Machine-learning estimates, not calculations

α-Al2O3, nearest-neighbor pair of Cd in place of one Al atom and C replacing an O atom / ML-estimated HSE06 (remark: shallow levels aren't counted) / ε(+5/+3) referenced to the valence band edge 1.31 eV
wurtzite GaN in P63mc, As on N's site next to F on N's site / ML-predicted HSE06 / reaction energy gain for As_N(0) + F_N(+2) → As_N–F_N(+2) 0.21 eV
zinc-blende CdTe, I on Te's site next to interstitial Te / surrogate HSE06 / energy gain upon I_Te(+1) + Te_i(0) → I_Te–Te_i(+1) 0.25 eV
cubic BN, complex of a B vacancy and interstitial N / ML-HSE06 (remark: shallow levels aren't counted) / -1/-2 ionization level above the VBM 3.61 eV
alpha-quartz SiO2 in P3221, Zn substituting for Si directly beside substitutional Al on the Si site / ML-HSE06 / binding energy for E_F pinned at the conduction band's bottom -2.07 eV
diamond cubic Si in Fd-3m, nearest-neighbour configuration of a single Pd atom replacing Si and O at an interstitial site / ML-estimated HSE06 / stabilization energy of the pair in Pd_Si(0) + O_i(0) → Pd_Si–O_i(0) 0.57 eV
WS2 in P63/mmc, Sb on interstitial sites in charge state -1, bulk 2H / surrogate r2SCAN / long-range migration barrier 1.14 eV
Ru in P63/mmc, vacancy-mediated Cd diffusion, hcp, on Ru's site, paired with a vacancy of Ru / estimated r2SCAN / migration energy 2.42 eV